# Machine-learning estimates (not simulated directly)

Compound	Space group	Case	Method	Remark	Result
Sr₂AcZr₃AsO₈	Pmma	hydrogen at an interstitial site	an ML model of the study of a defect (r²SCAN, against HSE06's band edges)	further charges may be stable	defect formation enthalpy at mid-gap EF under the growth conditions most favourable to the defect 1.11 eV
MgCaO₂	R3̄m	oxygen self-interstitial, growth conditions giving the lowest defect formation energy	ML-r²SCAN with HSE06 band edges	further charges may be stable	defect formation energy E^f for a mid-gap Fermi level 2.56 eV
Li₂TiO₃	Cmc2₁	oxygen monovacancy, growth conditions giving the lowest defect formation energy	ML-r²SCAN with HSE06 band edges	further charges may be stable	defect formation energy E^f for a mid-gap Fermi level 0.10 eV
PmAlO3	P63/mmc	Mn on Pm's site	an ML model of the study of a defect (r²SCAN, against HSE06's band edges)	further charges may be stable	defect formation enthalpy at mid-gap EF under the growth conditions most favourable to the defect 1.73 eV
LiTaO₂	P6₃/mmc	substitutional carbon impurity at the oxygen site, growth conditions giving the lowest defect formation energy	ML-r²SCAN with HSE06 band edges	further charges may be stable	defect formation energy E^f for a mid-gap Fermi level 2.02 eV
Mg₂CdSe₃	Cc	lithium at an interstitial site	an ML model of the study of a defect (r²SCAN+rVV10, against HSE06's band edges)	further charges may be stable	defect formation enthalpy at mid-gap EF under the growth conditions most favourable to the defect -0.06 eV
DyPtSb	F-43m	Fe on Sb's site, in the growth that favours it most	ML-r²SCAN with HSE06 band edges	further charges may be stable	defect formation energy E^f for a mid-gap Fermi level 1.80 eV
BaSi₄O₉	P321	substitutional phosphorus impurity at the silicon site, growth conditions giving the lowest defect formation energy	ML-r²SCAN with HSE06 band edges	further charges may be stable	defect formation energy E^f for a mid-gap Fermi level 0.52 eV
InAl3As4	P-43m	Mg on In's site, in the growth that favours it most	ML-r²SCAN+rVV10 with HSE06 band edges	further charges may be stable	defect formation energy E^f for a mid-gap Fermi level 0.18 eV
Zn₂GeO₄	Pbca	substitutional cobalt impurity at the germanium site	an ML model of the study of a defect (r²SCAN, against HSE06's band edges)	further charges may be stable	defect formation enthalpy at mid-gap EF under the growth conditions most favourable to the defect 1.58 eV
SrRuIrO₆	P312	hydrogen at an interstitial site, growth conditions giving the lowest defect formation energy	ML-r²SCAN with HSE06 band edges	further charges may be stable	defect formation energy E^f for a mid-gap Fermi level 0.13 eV
MgHg2CdTe4	I-42m	Cd on Hg's site, in the growth that favours it most	ML-r²SCAN+rVV10 with HSE06 band edges	further charges may be stable	defect formation energy E^f for a mid-gap Fermi level -0.05 eV
ordered Hf₀.₇₅Ti₀.₂₅O₂	I4̄2m	substitutional zirconium impurity at the oxygen site, growth conditions giving the lowest defect formation energy	ML-r²SCAN with HSE06 band edges	further charges may be stable	defect formation energy E^f for a mid-gap Fermi level 1.06 eV
TaON	C2/m	interstitial H	an ML model of the study of a defect (r²SCAN, against HSE06's band edges)	further charges may be stable	defect formation enthalpy at mid-gap EF under the growth conditions most favourable to the defect 0.11 eV
BaZnO₂	P3₁21	copper at an interstitial site, growth conditions giving the lowest defect formation energy	ML-r²SCAN with HSE06 band edges	further charges may be stable	defect formation energy E^f for a mid-gap Fermi level 1.78 eV
Am₂(SeO₃)₃	P2₁/c	substitutional sulfur impurity at the oxygen site, growth conditions giving the lowest defect formation energy	ML-r²SCAN with HSE06 band edges	further charges may be stable	defect formation energy E^f for a mid-gap Fermi level 3.27 eV